{"formula": "TiO(NO3)2", "sg": "P-421c", "xc": "ML-r2SCAN+rVV10", "electron band mass [m₀]": 4.2}
{"formula": "RaSrMnS3", "sg": "C2/m, No. 12", "xc": "ML-r2SCAN", "electron band mass [m₀]": 0.56}
{"formula": "Rb4PtSi2O7", "sg": "P-1", "xc": "ML-r2SCAN", "electron band mass [m₀]": 2.33}
{"formula": "Li2Cu2Hg5F24", "sg": "P-1, No. 2", "xc": "ML-r2SCAN", "electron band mass [m₀]": 8.3}
{"formula": "Ca2GaNbO6", "sg": "C2/m, No. 12", "xc": "ML-r2SCAN", "electron band mass [m₀]": 1.49}
{"formula": "RbZrO(AsO4)", "sg": "Pna21, No. 33", "xc": "ML-r2SCAN", "electron band mass [m₀]": 0.74}
{"formula": "LiAgC2", "sg": "P4/mmm", "xc": "ML-r2SCAN", "electron band mass [m₀]": 0.33}
{"formula": "CsLi4NbTe2O9", "sg": "P-1, No. 2", "xc": "ML-r2SCAN", "electron band mass [m₀]": 2.52}
{"formula": "YNaMo2O8", "sg": "C2/m", "xc": "ML-r2SCAN", "electron band mass [m₀]": 2.59}
{"formula": "Y(IO3)3", "sg": "R-3, No. 148", "xc": "ML-r2SCAN+rVV10", "electron band mass [m₀]": 1.74}
{"formula": "C12H22I4O2", "sg": "Pmma, No. 51", "xc": "ML-r2SCAN+rVV10", "electron band mass [m₀]": 2.52}
{"formula": "C5H5N5O2", "sg": "P-1, No. 2", "xc": "ML-r2SCAN+rVV10", "electron band mass [m₀]": 6.5}